compound, symmetry, system, functional, remark, result
MgNiTiO(PO₄)₂ (001) surface, "Pnma, orthorhombic", -, ML-r2SCAN+U, -, ionization potential 7.01 eV
rhenium(101̄0) contact to monolayer hafnium disulfide, -, -, ML-r2SCAN+rVV10 with HSE06 band edges, this method failed a lab check, n-SBH 0.55 eV
AgH₃F₄, "R3̄c, rhombohedral", fluorine vacancy, ML-HSE06, further charges may be stable, (+1/0) thermodynamic transition level above the valence band edge 3.16 eV
Be2SnSiAs4, I-4, Ge on As's site, ML-HSE06, further charges may be stable, (0/−1) thermodynamic transition level above the valence band edge 0.25 eV
"platinum manganese (101) on top of cubic zirconia(111), lattice match 2", -, -, ML-r2SCAN+rVV10 with HSE06 band edges, this method failed a lab check, n-SBH 1.57 eV
Bi2BeCl8, C2/m, -, ML-r2SCAN+U+rVV10, -, hole mass 2.41 m_e
YBiSe3, R3m, -, ML-r²SCAN, -, optical dielectric constant 9.7
Ta₂Se contact to monolayer hafnium diselenide, -, -, ML-r2SCAN+rVV10 with HSE06 band edges, this method failed a lab check, n-SBH 0.18 eV
"Cu₃Se₂ contact to silicon(001), with interfacial F", -, -, ML-r2SCAN with HSE06 band edges, this method failed a lab check, n-SBH 0.54 eV
Hf, Im-3m, dilute Co solute, ML-r²SCAN, -, solution enthalpy referenced to the pure solute element 0.62 eV
InAsP (P fraction 0.0625)–AlAsSb (Sb fraction 0.625) heterointerface grown on AlAs₀.₈₇₅P₀.₁₂₅(001), -, -, ML-HSE06+SOC, this method failed a lab check, conduction band offset Ec(AlAs₀.₃₇₅Sb₀.₆₂₅) − Ec(InAs₀.₉₃₇₅P₀.₀₆₂₅) 0.61 eV
I4/mmm TiH2(101) on Immm Rb2PtS2(011), -, -, ML-r2SCAN+rVV10 with HSE06 band edges, this method failed a lab check, n-SBH 0.84 eV
β-AlIn0.25Ga0.75O3/β-Al1.25In0.5Ga0.25O3 on β-Al0.5In0.5GaO3(001), -, -, an ML model of a dielectric-dependent hybrid+SOC, this method failed a lab check, valence band offset Ev(β-AlIn₀.₂₅Ga₀.₇₅O₃) − Ev(β-Al₁.₂₅In₀.₅Ga₀.₂₅O₃) 0.06 eV
K₃Y₂ScS₆, "C2, monoclinic", -, ML-r²SCAN, -, B0 47.1 GPa
"hexagonal yttrium disilicide (101̄0) on top of hexagonal molybdenum disulfide (0001), lattice match 2", -, -, ML-r2SCAN+rVV10 with HSE06 band edges, this method failed a lab check, n-SBH 0.43 eV
NaLiMoSeO₆, "P2₁/m, monoclinic", -, ML-r²SCAN, -, modulus of rigidity 22.3 GPa
Rh3Au5, P2/m, -, ML-r²SCAN, -, formation energy 0.08 eV per atom
Mn2N, P42/mnm, -, ML-r²SCAN, -, formation energy -0.42 eV per atom
SrPb₄Se₅, "Immm, orthorhombic", at 300 K, ML-r²SCAN, -, lattice thermal conductivity κl in the absence of isotopic disorder 1.15 W/m-K
gallium arsenide (110) with a Ti₂AlN(0001) overlayer, -, -, ML-r2SCAN+rVV10, this method failed a lab check, work of separation per unit area 3.08 J/m^2
Ni₃₇B₃₃Fe₃₀ metallic glass, -, -, ML-r²SCAN, a learned potential made the glass, formation energy -0.08 eV per atom
amorphous Si53N47 oxide, -, -, ML-r2SCAN+rVV10, a learned potential made the glass, formation energy -2.16 eV per atom
Cu₆₃Zr₃₇ metallic glass, -, -, ML-r²SCAN, a learned potential made the glass, formation energy -0.06 eV per atom
Sr2Ni(PO4)2·4H2O, P-1, "(011) surface, from the bulk band edges", ML-HSE06, -, ionization potential 7.01 eV